ML estimates (not calculations).

ML-r2SCAN+rVV10 run on C15H13Cl2MnN3 in P-1, triclinic finished: energy separation to the next valence band of the same spin = 0.110 eV